| crystal | space group | method | electron polaron mass [m_e] |
|---|---|---|---|
| LaHfAgSe₃S₂ | #1 | ML-r2SCAN | 0.92 |
| cesium potassium gold chloride (Cs₂KAuCl₆) | #139 | ML-r2SCAN+rVV10 and r2SCAN | 4.3 |
| CaZn2(BO3)2 | C2 | ML-r2SCAN | 0.80 |
| C₁₉H₁₆N₂O₂ | #2 | ML-r2SCAN | 5.9 |
| sodium lanthanum rhodium oxide (NaLaRh₄O₈) | #216 | ML-r2SCAN | 1.16 |
| ZnBe2Te3 | Cc | ML-r2SCAN+rVV10 and r2SCAN | 0.392 |
| LiCa₂HBr₅Cl | #129 | ML-r2SCAN+rVV10 and r2SCAN | 1.23 |
| TaPtIn | F-43m | ML-r2SCAN | 0.291 |
| Hf5I3N5Cl2 | P1 | ML-r2SCAN+rVV10 and r2SCAN | 1.56 |
| silver vanadium telluride (Ag₃VTe₄) | #215 | ML-r2SCAN+rVV10 and r2SCAN | 2.08 |
| strontium calcium aluminum nitride (SrCa₂Al₂N₄) | #8 | ML-r2SCAN | 0.62 |
| CaHfAlInN4 | P21/c | ML-r2SCAN+rVV10 and r2SCAN | 0.46 |
| zinc tin sulfide (Zn₄SnS₆) | #21 | ML-r2SCAN | 0.261 |
| AsO(OH) | #15 | ML-r2SCAN | 2.26 |
| ordered Sn₀.₅Ge₀.₅TeS | #2 | ML-r2SCAN+rVV10 and r2SCAN | 0.56 |
| potassium magnesium chloride (K₂MgCl₄) | #55 | ML-r2SCAN | 0.92 |
| magnesium cadmium calcium oxide (Mg₃₀CdCaO₃₂) | #123 | ML-r2SCAN | 0.51 |
| CaMoTeO₆ | #18 | ML-r2SCAN+rVV10 and r2SCAN | 5.6 |
| copper phosphide (Cu₂P₇) | #12 | ML-r2SCAN | 0.54 |
| zinc scandium telluride (Zn₅Sc₂Te₈) | #160 | ML-r2SCAN+rVV10 and r2SCAN | 0.77 |
| K₃Ga₅Ru₂Rh₁₂O₃₀ | #15 | ML-r2SCAN | 4.9 |
| ZnMoTeO₆ | #18 | ML-r2SCAN+rVV10 and r2SCAN | 4.01 |
| Zn₄GaSi₂Ge₈As₉ | #2 | ML-r2SCAN | 0.116 |
| YBO3 | Cm | ML-r2SCAN+rVV10 and r2SCAN | 2.52 |